Rough figures, taken from calculations and perturbed at random.

For the $\mathrm{Ge_{La}}$-$\mathrm{Si_{La}}$ associate in hexagonal lanthana (P$\bar{3}$m1), we find the approximate HSE metastable (+/2+) CTL above the VBM to be 3.5 eV.
For the migration energy in the (0 0 1) plane of migration of the C interstitial in wurtzite aluminum nitride (P6$_{3}$mc, 2+ charge state), approximate r²SCAN yields about 1.73 eV.
In approximate LDA (VASP, on a learned potential's structure, mesh ang: 32), the segregation energy normalised per defect associated with a Σ3(111) Rh GB with P inserted in cavity 1 is about -0.3 eV.
Entry for the $\mathrm{Ti_{Zr}}$-$\mathrm{Y_{Zr}}$ associate in baddeleyite (zirconium dioxide) (remark: the host may rearrange around Ti_Zr–Y_Zr(+1); the host may rearrange around Ti_Zr(+2); the host may rearrange around Y_Zr(+1)): approximate HSE complex binding energy (positive = bound) for Fermi level at the host's own trapped hole's level = about 0.11 eV.
Approximate PBE0 complex binding energy (positive = bound) for $\mathrm{Al_{Ge}}^{-}$ + $\mathrm{Al_{Ge}}^{-}$ -> ($\mathrm{Al_{Ge}}$-$\mathrm{Al_{Ge}}$)$^{2-}$ for the $\mathrm{Al_{Ge}}$-$\mathrm{Al_{Ge}}$ associate in alpha-quartz germania: -1.04 eV.
The metastable (0/+) CTL below the CBM that approximate HSE assigns to the $\mathrm{S_{O}}$-$\mathrm{Cu_{i}}$ associate in low quartz (silica) is about 1.7 eV.
Based on approximate HSE, the complex binding energy (positive = bound) for neutral pair from neutral constituents for the $\mathrm{Al_{Zr}}$-$\mathrm{W_{Hf}}$ associate in HZO (HfZrO$_{4}$) (Pc, ordered alloy structure) is estimated at about 2.68 eV.
Turning to Zr$_{3}$Ir in contact with AlGaN$_{2}$ (10$\bar{1}$0) (remark: this method failed its lab check), the approximate r2SCAN with HSE06 band edges p-type SBH amounts to about 2.70 eV.
For the metastable (2−/−) CTL above the VBM of the $\mathrm{Ga_{Sn}}$-$\mathrm{N_{O}}$ associate in α-tin monoxide (P4/nmm), approximate HSE yields about 0.40 eV.
The table lists the approximate r2SCAN+rVV10 with HSE06 band edges conduction-band offset (top layer minus the bottom layer) for a bilayer with PtSeS on top of Mo$_{x}$W$_{1-x}$Te$_{2}$ (x = 0.75) as -0.6 eV.
